Approximate values: calculated results with some random noise added.

Approximate DFT (r2SCAN) puts the energy with respect to the main interfacial site when replacing Si in the silicon interior for C in place of Ge or Si at the interface of Si0.5Ge0.5 on Si(110) (1.19×10¹⁴ per cm²) (remark: the alloy is an ordered stand-in) at 0.03 eV.
For substitutional Zn on the Al or Ga site at the Al$_{0.25}$Ga$_{0.75}$N/GaN(0001) heterointerface (2.85×10¹⁴ cm⁻²), the relative energy ΔE at the substitutional Ga site in the third atomic layer of GaN (main interface site taken as zero) at the approximate hybrid DFT (HSE06) level of theory is 0.00 eV.
The approximate hybrid DFT (HSE06) value of the E$_{b}$ for ($\mathrm{B_{C}}$-$\mathrm{Cl_{C}}$)$^{-2}$ formed from $\mathrm{B_{C}}^{-1}$ + $\mathrm{Cl_{C}}^{-1}$ (> 0 is attractive) for the $\mathrm{B_{C}}$–$\mathrm{Cl_{C}}$ pair in 4H-SiC (P6$_{3}$mc) is 0.0 eV.
According to approximate DFT (r2SCAN), the segregation energy relative to bulk germanium for selenium occupying the germanium site at the interface of GaAs grown on (001)-oriented germanium (0.78×10¹⁴ cm⁻²) equals about -0.34 eV.
Modelling Cl on C's site next to a vacancy of C in 4H-SiC (P63mc) with approximate DFT (r2SCAN), one finds that the minimum energy found with respect to the nearest pair for charge +3 and defect–defect distance 4.36 Å is about 1.31 eV.
The table lists the approximate hybrid DFT (HSE06) ε(+2/+1) − E$_{v}$ for the $\mathrm{Cl_{S}}$–$\mathrm{F_{S}}$ pair in molybdenite (MoS$_{2}$) (P6$_{3}$/mmc) (remark: Cl_S–F_S(+2) has its parts in two layers) as 0.6 eV.
Applied to Sr in Al at 500 K, approximate DFT (r2SCAN) gives the solute segregation energy at the strongest trapping site as -2.56 eV.
We consider BaAgP(10-10) (P6$_{3}$/mmc) grown on InGaAs$_{2}$(100) (P-4m2) [zincblende (110)], for which the approximate r2SCAN+rVV10 with HSE06 band edges valence-band edge of the film above that of the substrate is 0.2 eV.
Next is GeTe(11-20) (R3m) grown on PbClF(001) (P4/nmm), where approximate r2SCAN+rVV10 with HSE06 band edges puts the conduction-band edge of the film above that of the substrate at -0.33 eV.
In approximate r2SCAN+rVV10 with HSE06 band edges, the conduction-band edge of the top layer above that of the bottom layer associated with the WSe$_{2}$/PbI$_{2}$ vdW heterojunction is 0.6 eV.
Applied to B in place of Al or Ga at the interface of Al0.25Ga0.75As on GaAs(001) (1.56×10¹⁴ per cm²), approximate hybrid DFT (HSE06) gives the E(Al site, 2nd Al$_{0.25}$Ga$_{0.75}$As atomic layer) − E(main interface site) as -0.03 eV.
As for the $\mathrm{Zn_{In}}$–$\mathrm{V_{O}}$ pair in bixbyite In$_{2}$O$_{3}$ (Ia-3), the minimum energy found with respect to the nearest pair for charge +1 and defect–defect distance 4.98 Å with approximate DFT (r2SCAN) comes out at about 0.59 eV.
With exchange and correlation described by approximate hybrid DFT (HSE06), the E$_{b}$ for neutral defects (> 0 is attractive) for the $\mathrm{V_{Mo}}$–$\mathrm{H_{i}}$ pair in molybdenite (MoS$_{2}$) (P6$_{3}$/mmc) is about 2.36 eV.
